formula & space group & system & theory & remark & result \\
\hline
Ba$_3$Bi$_2$ & P$\bar{3}$m1 & - & ML-r²SCAN+rVV10 & without LO-TO splitting & highest zone-center phonon frequency 105 cm⁻¹ \\
InN(0001)A (P6$_3$mc) covered by BaF$_2$(110) (Fm$\bar{3}$m) & - & - & ML-r²SCAN+rVV10 with HSE06 band edges & - & valence offset (film less substrate) -4.3 eV \\
Pd(111) bonded to 4H-type SiC(11$\bar{2}$0) & - & - & ML-r²SCAN+rVV10 with HSE06 band edges & - & electron barrier 1.8 eV \\
film of Ag(110) (Fm$\bar{3}$m) on AgInTe$_2$(110) (I$\bar{4}$2d) & - & - & ML-r²SCAN+rVV10 with HSE06 band edges & this method failed a lab check & electron barrier 0.2 eV \\
SiO$_2$(10$\bar{1}$0) surface & P31c & from the bulk band edges & ML-HSE & - & ionization potential 10.3 eV \\
amorphous Sn57W22Si21 oxide & - & - & ML-r²SCAN+rVV10 & a learned potential made the glass & density 5.5 g/cm³ \\
SrLa$_2$O$_4$(302) surface & Pnma & - & ML-r²SCAN & - & surface energy 0.8 J/m² \\
Zn$_2$CdGeTe$_2$Se$_2$ & Fmm2 & Dy$_{Cd}$ defect & ML-r²SCAN+rVV10 with HSE06 band edges & further charges may be stable; 4f levels left out & transition level above valence band (+1/0) 1.1 eV \\